| crystal | functional | remark | ε_s |
|---|---|---|---|
| Sn0.59Si0.3Al0.11O1.945 glass | ML-r2SCAN meta-GGA | a learned potential made the glass | 10.2 |
| Pb0.65Si0.35O1.35 glass | ML-r2SCAN meta-GGA | a learned potential made the glass | 15.4 |
| TiZrOxNy glass (Ti:Zr = 62:38, O:N = 88:12) | ML-r2SCAN meta-GGA | a learned potential made the glass | 29.6 |
| Ge0.41Al0.24La0.18Zr0.17O1.79 glass | ML-r2SCAN meta-GGA | a learned potential made the glass | 13.2 |
| amorphous Nb55Bi27Hf18 oxide | ML-r2SCAN meta-GGA | a learned potential made the glass | 24.4 |
| amorphous Zn69Ga25Si6 oxide | ML-r2SCAN meta-GGA | a learned potential made the glass | 11.6 |
| SiSrOxNy glass (Si:Sr = 65:35, O:N = 20:80) | ML-r2SCAN meta-GGA | a learned potential made the glass | 11.1 |
| Ga28Se11Si23Te38 glass | ML-r2SCAN meta-GGA | a learned potential made the glass | 12.9 |
| amorphous TeLaOx (Te:La = 89:11) | ML-r2SCAN meta-GGA | a learned potential made the glass | 22.1 |
| amorphous B26H52N22 at 2.618 g/cm³ | ML-r2SCAN meta-GGA | a learned potential made the glass | 7.19 |
| amorphous B39N61 at 2.735 g/cm³ | ML-r2SCAN meta-GGA | a learned potential made the glass | 6.95 |
| W0.62Ti0.38O2.62 glass | ML-r2SCAN meta-GGA | a learned potential made the glass | 15.0 |
| Zn0.64Ga0.16Al0.13Si0.07O1.215 glass | ML-r2SCAN meta-GGA | a learned potential made the glass | 10.9 |
| In0.57Hf0.33Ca0.1O1.615 glass | ML-r2SCAN meta-GGA | a learned potential made the glass | 17.0 |
| ZnSiOxNy glass (Zn:Si = 63:37, O:N = 87:13) | ML-r2SCAN meta-GGA | a learned potential made the glass | 9.4 |
| amorphous Si19Ta26Te55 | ML-r2SCAN meta-GGA | a learned potential made the glass | 17.1 |
| Ge0.63Zr0.2Te0.17O2 glass | ML-r2SCAN meta-GGA | a learned potential made the glass | 10.1 |
| amorphous H45C35Si20 at 2.515 g/cm³ | ML-r2SCAN meta-GGA | a learned potential made the glass | 7.40 |
| Sn0.84Mg0.12Ti0.04O1.88 glass | ML-r2SCAN meta-GGA | a learned potential made the glass | 14.6 |
| SiAlOxNy glass (Si:Al = 80:20, O:N = 47:53) | ML-r2SCAN meta-GGA | a learned potential made the glass | 7.17 |
| Bi0.6Nb0.21Ga0.14Al0.05O1.71 glass | ML-r2SCAN meta-GGA | a learned potential made the glass | 24.9 |
| Ti0.64Nb0.25La0.11O2.07 glass | ML-r2SCAN meta-GGA | a learned potential made the glass | 29.5 |
| Cu41H22Si37 glass (2.571 g/cm3) | ML-r2SCAN meta-GGA | a learned potential made the glass | 18.0 |
| In13S37Sb31Se19 glass | ML-r2SCAN meta-GGA | a learned potential made the glass | 26.8 |
| Sb32Te51Zn17 glass | ML-r2SCAN meta-GGA | a learned potential made the glass | 32.4 |
| LaHfOxNy glass (La:Hf = 90:10, O:N = 40:60) | ML-r2SCAN meta-GGA | a learned potential made the glass | 28.2 |
| Hf0.47Al0.39La0.14O1.735 glass | ML-r2SCAN meta-GGA | a learned potential made the glass | 16.2 |
| amorphous Si65Nb26La9 oxide | ML-r2SCAN meta-GGA | a learned potential made the glass | 7.8 |
| H7Hf42P51 glass (2.712 g/cm3) | ML-r2SCAN meta-GGA | a learned potential made the glass | 18.3 |
| YBOxNy glass (Y:B = 65:35, O:N = 67:33) | ML-r2SCAN meta-GGA | a learned potential made the glass | 16.0 |
| Ge12Sb27Se35Te26 glass | ML-r2SCAN meta-GGA | a learned potential made the glass | 26.2 |
| amorphous In78Zn13Ta9 oxide | ML-r2SCAN meta-GGA | a learned potential made the glass | 17.1 |